ML-r2SCAN+rVV10 predicts that a (130) slab of ZnF2 (space group Ibam) has an E_surf of 0.65 J m⁻². ML-r2SCAN+rVV10 gives Au2CdP8 (space group P21/c) (temperature: 300) an isotope-pure κph at T = 300 K, averaged over directions (BTE, r2SCAN) of 0.77 W m-1 K-1. ML-r2SCAN gives C14H16O5 (space group P-1) (remark: without LO-TO splitting) a maximum zone-center phonon frequency (no LO-TO splitting) of 3237 cm⁻¹. ML-r2SCAN+rVV10 gives Cs2ScSe7 (space group P42/nbc) (remark: without LO-TO splitting) a maximum zone-center phonon frequency (no LO-TO splitting) of 294 cm⁻¹. ML-r2SCAN+rVV10 with HSE06 band edges predicts that Br vacancy in AgGd2Se3Br (space group P21/m) (remark: further charges may be stable) has a (0/+1) charge transition level above the VBM of 1.77 eV. ML-r2SCAN gives Gd3Pt (space group Pnma) an electron-phonon resistivity at 300 K of 146 μΩ cm. ML-r2SCAN predicts that Pd2CrPt3 (space group P1) has a ΔEf of -0.20 eV per atom. ML-r2SCAN gives Si5Ge2 (space group Aea2) a predicted VBM–CBM gap of 0.60 eV. ML-r2SCAN gives BaAg2CuNb2O8 (space group P-1) a rigidity modulus of 41.7 GPa. ML-r2SCAN predicts that Cs12Ca2MgSc2Sb8 (space group P1) has a total (electronic + ionic) dielectric constant of 11.5. ML-r2SCAN with HSE06's shift gives amorphous W41Sc30Sr29 oxide (remark: a learned potential made the glass; this method failed a lab check) a predicted band gap energy by the Tauc method of 4.52 eV. ML-r2SCAN gives a W2B contact on Ge(110) an areal energy density of the interface of 1.91 J m⁻².